Estimates, from a fitted model

For each compound: ML-estimated room-temperature resistivity [μΩ cm]; ML-estimated thermal conductivity [W/mK]; ML-estimated Debye characteristic temperature [K]
Cr₂AgSe₄ = 280, 2.19, 182
Mn₃CdN = 137, 6.2, 383
V2Ga8Se = 97, 3.54, 313
Al₃SnAs = 42.5, 20.0, 288
CsCr₂As₂ = 278, 3.62, 217
Mo₀.₇₆₈Ti₀.₀₃₂B₁.₆₃C₀.₃₇ = 39.8, 34.5, 763
Mn₅Sn₃ = 185, 6.3, 294
Fe₁.₀₂₃Sb₀.₈Ir₀.₂ = 211, 5.8, 302
Co3Fe2 = 6.8, 126, 462
Ca₃Rh₄Sn₄ = 117, 6.7, 242
GaNiPTe = 91, 12.7, 248
Mo₂InC = 37.8, 26.4, 381
FeNi₂Te₄ = 110, 8.3, 222
KCoGe = 75, 7.7, 208
MoReGe = 82, 13.5, 349
Cd₃Sn₄ = 34.2, 22.2, 152